{"compound": "NpAsSe", "space_group": "P21/m", "method": "ML-r2SCAN meta-GGA", "formation enthalpy [eV per atom]": -1.42}
{"compound": "RbNaMnO2", "space_group": "Pccm", "method": "ML-r2SCAN+rVV10", "formation enthalpy [eV per atom]": -1.66}